Estimates, from a fitted model

For each compound: ML-estimated enthalpy of formation ΔH_f [eV per atom]; ML-estimated elastic modulus E [GPa]; ML-estimated θ_D [K]
Mo5Ir is -0.06 330 400
Cu6Bi4S9 is -0.32 57 210
Li7Sb2 is -0.68 61 370
CeIr is -0.82 77 160
Hf2Ga6O13 is -2.67 210 490
Dy3Tl2Br11 is -1.82 20 120
SiAgSe2 is -0.40 36 180
RbEu3Ga3B12Ir12 is -0.54 200 310